Surrogate-model predictions

[estimated r2SCAN+rVV10] antiperovskite Ti3AlN(110)/bcc Mo(100) junction: work of separation W_sep = 4.86 J/m²
[estimated r2SCAN+rVV10] Li(110) on Zr-ended ZrB2(0001) (aluminium diboride structure) (remark: this method has passed no lab check, and failed one on pairs that react): work of separation W_sep = 2.12 J/m²
[estimated r2SCAN+rVV10] tetragonal TiAl3(001)/orthorhombic perovskite NaMgF3(101) junction (remark: this method failed a lab check: work of separation): work of separation W_sep = 1.01 J/m²
[estimated r2SCAN+rVV10] β′-TaRu(110)/C15 PrMg2(100) junction: work of separation W_sep = 2.92 J/m²
[estimated r2SCAN+rVV10] Cmcm SrSn(010) on Immm Li2PdO2(011) (remark: this method failed a lab check: work of separation): work of separation W_sep = 1.13 J/m²
[estimated r2SCAN+rVV10] anti-ThCr2Si2-type Gd2BiO2(001)/hexagonal Ta2AlC(0001) junction: work of separation W_sep = 3.35 J/m²
[estimated r2SCAN+rVV10] cubic KCl(100)/cubic Xe(100) junction: work of separation W_sep = 0.12 J/m²
[estimated r2SCAN+rVV10] monoclinic ZrTe3(001)/tetragonal CdGeAs2(110) junction (remark: this method failed a lab check: work of separation): work of separation W_sep = 0.25 J/m²
[estimated r2SCAN+rVV10] monoclinic Ta6S(001)/trigonal CaZn2P2(0001) junction (remark: this method failed a lab check: work of separation): work of separation W_sep = 3 J/m²
[estimated r2SCAN+rVV10] I4/mcm Cr5B3(101) on I41/amd Sn(110): work of separation W_sep = 2.88 J/m²
[estimated r2SCAN+rVV10] Na(110) coating on N-terminated Ta2N(11−21) (ε-Fe2N structure) (remark: this method has passed no lab check, and failed one on pairs that react): work of separation W_sep = 0.96 J/m²
[estimated r2SCAN+rVV10] Cd(0001) coating on HfSi2(111) (C49 structure) (remark: this method has passed no lab check, and failed one on pairs that react): work of separation W_sep = 1.31 J/m²
[estimated r2SCAN+rVV10] hexagonal HfB2(0001)/cubic CaTe(100) junction (remark: this method failed a lab check: work of separation): work of separation W_sep = 1.52 J/m²
[estimated r2SCAN+rVV10] hexagonal NiSb(10-10)/tetragonal ZnGeP2(110) junction (remark: this method failed a lab check: work of separation): work of separation W_sep = 1.43 J/m²
[estimated r2SCAN+rVV10] C2/m NbTe2(10-1) on Fm-3m Pt(111): work of separation W_sep = 1.65 J/m²
[estimated r2SCAN+rVV10] orthorhombic TiGe2(001)/trigonal HfS2(0001) junction (remark: this method failed a lab check: work of separation): work of separation W_sep = 0.62 J/m²
[estimated r2SCAN+rVV10] orthorhombic Ni2Ge(001)/orthorhombic NiSi(111) junction: work of separation W_sep = 4.51 J/m²
[estimated r2SCAN+rVV10] La(111) coating on B-terminated AlB2(0001) (aluminium diboride structure) (remark: this method has passed no lab check, and failed one on pairs that react): work of separation W_sep = 3.74 J/m²
[estimated r2SCAN+rVV10] cubic ThN(100)/orthorhombic BaSiO3(001) junction (remark: this method failed a lab check: work of separation): work of separation W_sep = 0.98 J/m²
[estimated r2SCAN+rVV10] tetragonal Ti5Se4(110)/cubic BeS(110) junction (remark: this method failed a lab check: work of separation): work of separation W_sep = 0.54 J/m²
[estimated r2SCAN+rVV10] cubic ZrRh3(100)/cubic BaSnO3(100) junction (remark: this method failed a lab check: work of separation): work of separation W_sep = 2.64 J/m²
[estimated r2SCAN+rVV10] Fm-3m LaH2(110) on P63/mmc AgCoO2(10-10) (remark: this method failed a lab check: work of separation): work of separation W_sep = 1.89 J/m²
[estimated r2SCAN+rVV10] orthorhombic FeP2(001)/tetragonal ScPO4(110) junction: work of separation W_sep = 0.72 J/m²
[estimated r2SCAN+rVV10] hexagonal TaSi2(0001)/rhombohedral Al2O3(0001) junction (remark: this method failed a lab check: work of separation): work of separation W_sep = 1.71 J/m²
[estimated r2SCAN+rVV10] cubic SrMg(111)/fluorite-type PtIn2(111) junction: work of separation W_sep = 1.84 J/m²
[estimated r2SCAN+rVV10] hexagonal NbAu2(11-20)/δ-Ni2Si(100) junction: work of separation W_sep = 3.37 J/m²
[estimated r2SCAN+rVV10] P-3m1 Ni2In3(01-11) on F-43m ScPtSb(110) (remark: this method failed a lab check: work of separation): work of separation W_sep = 1.78 J/m²
[estimated r2SCAN+rVV10] TiO2(100) [P4_2/mnm]/cubic InAs(110) junction: work of separation W_sep = 0.3 J/m²
[estimated r2SCAN+rVV10] hexagonal Hf5Al3N(10-11)/antiperovskite Ti3AlN(110) junction: work of separation W_sep = 3.86 J/m²
[estimated r2SCAN+rVV10] Pnma TiSi(110) on Pm-3m YZn(100): work of separation W_sep = 2.81 J/m²
[estimated r2SCAN+rVV10] Pb(001) coating on Li2SiO3(100) (lithium metasilicate structure) (remark: this method failed a lab check: a work of adhesion's change between two substrates): work of separation W_sep = 0.27 J/m²
[estimated r2SCAN+rVV10] CsCl-type NdCd(110)/cubic Cu3NbS4(110) junction (remark: this method failed a lab check: work of separation): work of separation W_sep = 1.75 J/m²